Surrogate-model predictions

Q: What does ML-HSE06 give for the O_Hf substitutional defect and an empty Zr lattice site side by side in Hf0.5Zr0.5O2 in hafnia's polar orthorhombic form, with Hf and Zr in alternate (001) planes?
A: The neutral binding energy is 1.22 eV.

Task: estimate the ML-HSE06 result for S substituting for As immediately neighbouring a single Cl atom replacing As in zinc-blende GaAs.
Answer: binding energy of the neutral pair 0.34 eV

Task: estimate the surrogate HSE06 result for a vacancy on the N site paired with a Ga_i interstitial in wurtzite GaN.
Answer: binding energy with pair and constituents neutral 3.39 eV

Task: estimate the surrogate HSE06 result for the Cu_Si-Li_i pair in α-quartz SiO2.
Answer: binding energy (positive if they attract) (between neutral defects) 7.62 eV

Task: estimate the ML-estimated HSE06 result for substitutional In on the O sublattice beside Be in place of one Ga atom in crystalline InGaZnO4, with Ga and Zn ordered in rows.
Answer: binding energy (positive if they attract) (Be_Ga(-1) + In_O(+3) → Be_Ga–In_O(+2)) 2.76 eV

Task: estimate the ML-HSE06 result for an interstitial Li atom and the Se_Ge substitutional defect on neighbouring sites in diamond-cubic Ge.
Answer: energy gain upon Se_Ge(+2) + Li_i(+1) + 2 e⁻ → Se_Ge–Li_i(+1) 0.16 eV

Q: What does ML-estimated HSE06 give for an iron interstitial beside arsenic on the oxygen site in bixbyite Sc2O3?
A: The energy released by the reaction As_O(+1) + Fe_i(+1) → As_O–Fe_i(+2) is 1.01 eV.

Q: What does ML-HSE06 give for a complex of In at a Ti site and a Co_i interstitial in anatase (TiO2)?
A: The binding energy (positive if they attract) (In_Ti(-1) + Co_i(+3) → In_Ti–Co_i(+2)) is 0.42 eV.

Task: estimate the estimated HSE06 result for Sc at a site normally held by Al immediately neighbouring As occupying one N site in wurtzite AlN (P63mc).
Answer: energy lowering upon pairing, As_N(+2) + Sc_Al(0) → As_N–Sc_Al(+2) 0.4 eV

Task: estimate the estimated HSE06 result for Si on the Al sublattice and C at an interstitial site on neighbouring sites in sapphire (Al2O3).
Answer: binding energy (positive if they attract) (between neutral defects) 3.59 eV

Task: estimate the surrogate HSE06 result for the 1NN complex of Ge substituting for W with the Cu interstitial in 2H-WS2.
Answer: charge-conserving binding energy for Ge_W(-2) + Cu_i(+1) → Ge_W–Cu_i(-1) 1.32 eV

Task: estimate the estimated HSE06 result for a nearest-neighbor pair of Na substituting for Be and C in place of one O atom in α-BeO.
Answer: charge-conserving binding energy for C_O(+2) + Na_Be(-1) → C_O–Na_Be(+1) 3.3 eV